Sr9Al7Ga14As11S36 [P63/m]; ML-r2SCAN+rVV10; bulk modulus 47.1 GPa
ordered Al2ZnTe1.6S2.4 [Fm-3m]; ML-hybrid DFT (HSE06); electronic permittivity 6.83
NaCrP2S6 [P21/c], P on S's site, in the growth that favours it most; ML-r2SCAN+rVV10 with HSE06 band edges (remark: further charges may be stable); formation energy with Fermi level in mid gap 1.96 eV
BiGeS4 [P21/c], H on S's site; ML-hybrid DFT (HSE06) (remark: further charges may be stable); transition level above valence band (+1/0) 1.37 eV
Ca3YPt4 [Pm]; ML-DFT (r2SCAN); resistivity at 300 K 12.5 μΩ cm
Ca2In on top of β-Ga2O3(001); ML-DFT (r2SCAN); interface energy -3.42 J/m²
SrLaAgS2Se [Cmcm]; ML-hybrid DFT (HSE06); estimated band gap 2.61 eV
Pnnm RuAs2(101) on P-4m2 Ga2AsP(100) [zincblende (110)]; ML-r2SCAN+rVV10 (remark: this method failed a lab check); work of separation 1.55 J/m²
NaLi2VS4 [I-42m], sulfur antisite on the vanadium site; ML-r2SCAN+rVV10 with HSE06 band edges (remark: further charges may be stable); transition level above valence band (+1/0) 1.18 eV
YScSeSO [P2], (001)-oriented surface; ML-DFT (r2SCAN); ionization potential 6.37 eV
CsAuOF2 [Pbcm], (010) surface; ML-DFT (r2SCAN); ionization potential 5.16 eV
Sn [I41/amd], dilute S solute; ML-DFT (r2SCAN); heat of solution from its element 0.02 eV
Th4Ti5Si2Ge4Pt5 [P2/m]; ML-hybrid DFT (HSE06); estimated band gap 0.00 eV
MoReZnSi [P4/nmm]; ML-DFT (r2SCAN); estimated band gap 0.00 eV
Cs2LiSb [Cmcm]; ML-r2SCAN+rVV10; estimated band gap 1.25 eV
CaCr2P2 [I4/mmm], (001)-oriented surface; ML-DFT (r2SCAN); surface energy 0.94 J/m²
Cs2NaFeF6 [C2]; ML-r2SCAN+U (remark: without LO-TO splitting); top optical phonon 501 cm⁻¹
Ga4FeSb5 [R3m], neutral gallium-site vacancy, Ga-rich conditions; ML-r2SCAN+rVV10; defect formation energy 1.63 eV
HfMn2NbVRh6 [P-1]; ML-r2SCAN, from the Fermi surface; mean plasma frequency 2.74 eV
I4/mcm TiSb2(110)/F-43m AlP(110) stack; ML-r2SCAN+rVV10 with HSE06 band edges (remark: this method failed a lab check); electron barrier 0.66 eV
FeCoNi4 [Pmmm]; ML-DFT (r2SCAN); plasma frequency 6.42 eV
Mn4Ir2Pd5Cu [P4/mmm]; ML-DFT (r2SCAN); bulk modulus 175 GPa
ordered Ca2Hf0.5Zr0.5O4 [Pbam], (110)-oriented surface; ML-DFT (r2SCAN); ionization potential 4.39 eV
MoSi2(110) contact to 1L TiS3; ML-r2SCAN+rVV10; unrelaxed work of separation 1.65 J/m²